Estimates from a network trained on simulations for known or invented materials (not simulated directly):

Task: estimate the ML-r2SCAN result for double perovskite La2ZnIrO6.
Answer: electron DOS effective mass 6 mₑ

Task: estimate the ML-r²SCAN+rVV10 result for a film of C15 NdMg$_2$(111) on cubic CaO(100).
Answer: shortest nearest-neighbor distance across the interface 2.1 Å

Task: estimate the ML-r²SCAN shifted to the HSE06 gap result for RaTiF6 in R-3m.
Answer: refractive index perpendicular to the c axis at 589 nm 1.6

Q: What does ML-r2SCAN give for MgLa$_4$Ni$_5$ in P4/mmm, No. 123?
A: The transverse sound velocity is 1.6 km/s.

Q: What does ML-r2SCAN give for Sb$_3$PS$_6$ in Cmc2$_1$, No. 36?
A: The electron DOS effective mass is 2.2 mₑ.

Q: What does ML-HSE06 give for TiNiO$_4$ in Pbcn, No. 60?
A: The predicted band gap with SOC is 1.8 eV.

Task: estimate the ML-r2SCAN result for Ca$_2$Pd$_6$P$_3$ in P-62m, No. 189.
Answer: Young's modulus 125 GPa

Q: What does ML-r²SCAN+U give for CuMg$_{15}$O$_{16}$ in I4/mmm, No. 139?
A: The frequency of the highest phonon mode is 712 cm^-1.

Q: What does ML-r2SCAN give for Tl$_3$CuI$_4$ in Pmn2$_1$, No. 31?
A: The Young's modulus is 17 GPa.

Q: What does ML-r²SCAN with spin–orbit coupling give for C$_{15}$H$_{17}$NO$_3$Se in P-1, No. 2?
A: The spin splitting of the valence band is 0.0 meV.

Task: estimate the ML-r²SCAN+rVV10 result for Ca$_2$Cd$_2$As$_2$S in R-3m, No. 166.
Answer: in-plane (ab) electron effective mass 0.15 mₑ

Task: estimate the ML-r2SCAN result for SrSnZn$_2$ in R3m, No. 160.
Answer: solar-weighted absorptance of an optically thick sample 47 %

Q: What does ML-r2SCAN give for Ca$_5$S$_2$As in I4/mcm, No. 140?
A: The cohesive energy per atom is 4.0 eV atom⁻¹.

Task: estimate the ML-r2SCAN result for Zn$_3$Al$_2$Ni in Cmmm, No. 65.
Answer: cohesive energy per atom 2.8 eV atom⁻¹

Q: What does ML-r2SCAN give for Sr6RuW3N11 in P222?
A: The maximum spin moment within an atomic sphere is 0.7 μ_B.

Task: estimate the ML-r2SCAN result for Y$_{21}$Al$_9$As$_3$Ir$_4$ in Pnma, No. 62.
Answer: longitudinal sound velocity 4.8 km/s